Properties predicted by machine learning for known or invented materials

Calculations on amorphous Ta49Ti38Bi13 oxide with ML-DFT-r2SCAN (remark: a learned potential made the glass) yield a low-frequency dielectric constant of 24.

Calculations on amorphous Zr70Cr30 oxide with ML-DFT-r2SCAN (remark: a learned potential made the glass) yield a low-frequency dielectric constant of 20.

With ML-DFT-r2SCAN, we obtain for a-Si18.8La17.4O63.8 (remark: a learned potential made the glass) a low-frequency dielectric constant of 14.

Calculations on amorphous Sb19As11Se70 with ML-DFT-r2SCAN (remark: a learned potential made the glass) yield a low-frequency dielectric constant of 18.

With ML-DFT-r2SCAN, we obtain for amorphous gallium-germanium-antimony-selenium (40 at.% Ga, 18 at.% Ge, 4 at.% Sb and 38 at.% Se) (remark: a learned potential made the glass) a low-frequency dielectric constant of 16.

Calculations on amorphous Bi oxynitride with 33% N with ML-DFT-r2SCAN (remark: a learned potential made the glass) yield a low-frequency dielectric constant of 27.

Calculations on amorphous Si65P23Sr9Al3 oxide with ML-DFT-r2SCAN (remark: a learned potential made the glass) yield a low-frequency dielectric constant of 4.8.

With ML-DFT-r2SCAN, we obtain for a-B17Si16.3Zr2.9O63.8 (remark: a learned potential made the glass) a low-frequency dielectric constant of 4.3.

Calculations on amorphous Si86La9Zr5 oxide with ML-DFT-r2SCAN (remark: a learned potential made the glass) yield a low-frequency dielectric constant of 5.5.

With ML-DFT-r2SCAN, we obtain for amorphous Ga27Si19S41Se13 (remark: a learned potential made the glass) a low-frequency dielectric constant of 10.

Calculations on a-Zr39.8O21.1N39.1 with ML-DFT-r2SCAN (remark: a learned potential made the glass) yield a low-frequency dielectric constant of 31.

Calculations on amorphous Fe59W41 oxynitride with 59% N with ML-DFT-r2SCAN (remark: a learned potential made the glass) yield a low-frequency dielectric constant of 19.

With ML-DFT-r2SCAN, we obtain for a-(Te0.7Zr0.16Si0.14)O2 (remark: a learned potential made the glass) a low-frequency dielectric constant of 17.

With ML-DFT-r2SCAN, we obtain for amorphous Zn36Sn28Ga20Ag16 oxide (remark: a learned potential made the glass) a low-frequency dielectric constant of 14.

With ML-DFT-r2SCAN, we obtain for amorphous La50Bi37Pb13 oxide (remark: a learned potential made the glass) a low-frequency dielectric constant of 22.

Calculations on a-Nb19Zr11.2O69.8 with ML-DFT-r2SCAN (remark: a learned potential made the glass) yield a low-frequency dielectric constant of 23.